Estimates for ideal, clean interfaces

{"compound": "orthorhombic PtSi (100) deposited on B35 CoSn (20-21)", "method": "ML-r2SCAN+rVV10", "separation work [J m⁻²]": 2.54}
{"compound": "Cmcm Nb2B3(010) on F-43m ScPdSb(100)", "method": "ML-r2SCAN+rVV10", "remark": "this method failed a lab check: work of separation", "separation work [J m⁻²]": 2.55}
{"compound": "cubic Cs2GeF6 (110) deposited on half-Heusler HoNiSb (110)", "method": "ML-r2SCAN+rVV10", "separation work [J m⁻²]": 0.7}
{"compound": "anti-ThCr2Si2-type Gd2BiO2 (101) deposited on tetragonal CsAgO (110)", "method": "ML-r2SCAN+rVV10", "remark": "this method failed a lab check: work of separation", "separation work [J m⁻²]": 0.76}
{"compound": "CrB-type TaB (111) deposited on orthorhombic PdSi (011)", "method": "ML-r2SCAN+rVV10", "separation work [J m⁻²]": 3.48}
{"compound": "hexagonal Pt2B (0001) deposited on cubic TiN (100)", "method": "ML-r2SCAN+rVV10", "separation work [J m⁻²]": 2.22}
{"compound": "R-3c Al2O3(01-12) on R-3m Sr3P2O8(0001)", "method": "ML-r2SCAN+rVV10", "separation work [J m⁻²]": 1.24}
{"compound": "Fd-3m YIr2(100) on Pnma Ru2Si(010)", "method": "ML-r2SCAN+rVV10", "separation work [J m⁻²]": 3.9}